Surrogate-model predictions

{"compound": "BaAu₂O₄(110) [I4₁/a] covered by Ta₂Te₃(20-1) [C2/m]", "method": "surrogate r²SCAN+rVV10", "remark": "this method failed a lab check: work of separation", "work of separation (WoS) [J m-2]": 0.6}
{"compound": "R-3m Y2C(0001) on P-62m Pd2Si(10-10)", "method": "surrogate r²SCAN+rVV10", "work of separation (WoS) [J m-2]": 3.5}
{"compound": "Pm-3n Mo3Si(100) on Pnma NiGe(001)", "method": "surrogate r²SCAN+rVV10", "work of separation (WoS) [J m-2]": 3.5}
{"compound": "SrF₂(110) [Fm-3m] covered by PtP₂(110) [Pa-3]", "method": "surrogate r²SCAN+rVV10", "work of separation (WoS) [J m-2]": 0.6}
{"compound": "NbIr₃(100) [Pm-3m] covered by WN(0001) [P-6m2]", "method": "surrogate r²SCAN+rVV10", "work of separation (WoS) [J m-2]": 6.5}
{"compound": "RbHoS₂(0001) [R-3m] covered by Pd₃S(111) [Cmcm]", "method": "surrogate r²SCAN+rVV10", "remark": "this method failed a lab check: work of separation", "work of separation (WoS) [J m-2]": 0.5}
{"compound": "P-62m Pd2Si(10-10) on R-3m NaRhO2(0001)", "method": "surrogate r²SCAN+rVV10", "remark": "this method failed a lab check: work of separation", "work of separation (WoS) [J m-2]": 1.1}
{"compound": "Ga(010) on NbB(010) (CrB structure)", "method": "surrogate r²SCAN+rVV10", "remark": "this method has passed no lab check, and failed one on pairs that react", "interfacial cleavage energy [J m-2]": 3.4}
{"compound": "CaF₂(110) [Fm-3m] covered by SnSe(010) [Cmcm]", "method": "surrogate r²SCAN+rVV10", "work of separation (WoS) [J m-2]": 0.4}
{"compound": "GeO₂(110) [P4₂/mnm] covered by MgGeAs₂(001) [I-42d]", "method": "surrogate r²SCAN+rVV10", "work of separation (WoS) [J m-2]": 1.6}
{"compound": "RbDyO₂(0001) [R-3m] covered by Ir(111) [Fm-3m]", "method": "surrogate r²SCAN+rVV10", "remark": "this method failed a lab check: work of separation", "work of separation (WoS) [J m-2]": 0.5}
{"compound": "HgCdTe₂(100) [P-4m2] [zincblende (110)] covered by YNiSb(110) [F-43m]", "method": "surrogate r²SCAN+rVV10", "work of separation (WoS) [J m-2]": 1.7}
{"compound": "Rb₂S₃(010) [Cmc2₁] covered by CoB(210) [Pnma]", "method": "surrogate r²SCAN+rVV10", "remark": "this method failed a lab check: work of separation", "work of separation (WoS) [J m-2]": 1.3}
{"compound": "P63/mcm Nb5N6(10-10) on Fd-3m C(110)", "method": "surrogate r²SCAN+rVV10", "remark": "this method failed a lab check: work of separation", "work of separation (WoS) [J m-2]": 4.5}
{"compound": "Sn(100) on a LiCl(001) substrate", "method": "surrogate r²SCAN+rVV10", "remark": "this method failed a lab check: a work of adhesion's change between two substrates", "interfacial cleavage energy [J m-2]": 0.3}
{"compound": "BaO(100) [Fm-3m] covered by Mg₃Sb₂(0001) [P-3m1]", "method": "surrogate r²SCAN+rVV10", "work of separation (WoS) [J m-2]": 1.1}
{"compound": "P4/mmm CoPt(001) on C2/c BiO2(111)", "method": "surrogate r²SCAN+rVV10", "remark": "this method failed a lab check: work of separation", "work of separation (WoS) [J m-2]": 3.5}
{"compound": "Pt(111) [Fm-3m] covered by TiAl(110) [P4/mmm]", "method": "surrogate r²SCAN+rVV10", "work of separation (WoS) [J m-2]": 5.3}
{"compound": "TiSi₂(001) [Fddd] covered by W₅Si₃(101) [I4/mcm]", "method": "surrogate r²SCAN+rVV10", "work of separation (WoS) [J m-2]": 3.8}
{"compound": "NdGa₂(0001) [P6/mmm] covered by Cu₃Au(110) [Pm-3m]", "method": "surrogate r²SCAN+rVV10", "work of separation (WoS) [J m-2]": 3}
{"compound": "LiPd(10-10) [P-6m2] covered by VTc(111) [Pm-3m]", "method": "surrogate r²SCAN+rVV10", "work of separation (WoS) [J m-2]": 3.5}
{"compound": "CeO₂(110) [Fm-3m] covered by Cu₃TaSe₄(110) [P-43m]", "method": "surrogate r²SCAN+rVV10", "work of separation (WoS) [J m-2]": 0.8}
{"compound": "Ni(111) on a TaB(101) substrate", "method": "surrogate r²SCAN+rVV10", "remark": "this method has passed no lab check, and failed one on pairs that react", "interfacial cleavage energy [J m-2]": 4.2}
{"compound": "BeS(100) [F-43m] covered by V₃B₄(001) [Immm]", "method": "surrogate r²SCAN+rVV10", "remark": "this method failed a lab check: work of separation", "work of separation (WoS) [J m-2]": 2.4}